Predictions of a model fitted to DFT for real and hypothetical materials.

crystal & symmetry & method & formation energy per atom including spin-orbit coupling [eV per atom] \\
\hline
orthorhombic Au$_{2}$Ga$_{3}$Hf$_{2}$ZnZr & #38 & ML-DFT (r2SCAN) & -0.55 \\
Cr2SnSe2S3 & P321 & ML-r2SCAN+rVV10 & -0.76 \\